Surrogate-model predictions

Within ML-predicted r2SCAN+rVV10, a film of cobalt digermanide (110) on cubic hafnium oxide (111) (remark: this method failed a lab check: work of separation) is found to have an ideal work of separation of 1 J/m2. Within ML-predicted r2SCAN+rVV10, a film of gallium phosphide (110) on lanthanum gallate (100) is found to have an ideal work of separation of 1.55 J/m2. Fdd2 Y3Ge5(011) on Fm-3m NaCl(100) was studied in ML-predicted r2SCAN+rVV10 (remark: this method failed a lab check: work of separation), where its ideal work of separation equals 0.56 J/m2. a film of zinc aluminate (110) on orthorhombic strontium zirconate (001) was studied in ML-predicted r2SCAN+rVV10, where its ideal work of separation equals 2.84 J/m2. Within ML-predicted r2SCAN+rVV10, Fd-3m Fe3O4(100) on Fm-3m Co2FeAl(110) is found to have an ideal work of separation of 2.4 J/m2. Within ML-predicted r2SCAN+rVV10, I41/amd TaBO4(110) on Cmcm InVO4(001) is found to have an ideal work of separation of 2.21 J/m2. Within ML-predicted r2SCAN+rVV10, a film of PdGa(100) on orthorhombic strontium zirconate (001) (remark: this method failed a lab check: work of separation) is found to have an ideal work of separation of 1.04 J/m2. a film of CaPdF6(01-12) on AlGa3N4(010) [wurtzite (11-20)] was studied in ML-predicted r2SCAN+rVV10, where its ideal work of separation equals 1.45 J/m2. a film of titanium aluminide (101) on pentatungsten trisilicide (100) was studied in ML-predicted r2SCAN+rVV10, where its ideal work of separation equals 2.95 J/m2. Within ML-predicted r2SCAN+rVV10, a nickel monoaluminide (110) coating on TiAl-ended Ti3AlN(001) (antiperovskite structure) (remark: this method has passed no lab check, and failed one on pairs that react) is found to have an ideal work of separation of 3.01 J/m2. Within ML-predicted r2SCAN+rVV10, a film of NbRh3(100) on Gd2BiO2(101) is found to have an ideal work of separation of 2.36 J/m2. I41md NbP(103) on P6/mmm LaCu2(0001) was studied in ML-predicted r2SCAN+rVV10, where its ideal work of separation equals 2.64 J/m2. Within ML-predicted r2SCAN+rVV10, Pm-3n Nb3Pt(110) on Fm-3m Pd(111) is found to have an ideal work of separation of 5.05 J/m2. Within ML-predicted r2SCAN+rVV10, a film of hafnium oxide (011) (Pbca) on zirconium trisulfide (001) is found to have an ideal work of separation of 0.41 J/m2. Within ML-predicted r2SCAN+rVV10, a film of LiPb(11-20) on nickel monoaluminide (110) is found to have an ideal work of separation of 1.52 J/m2. Within ML-predicted r2SCAN+rVV10, a film of β-W(100) on praseodymium nitride (100) (remark: this method failed a lab check: work of separation) is found to have an ideal work of separation of 3.38 J/m2.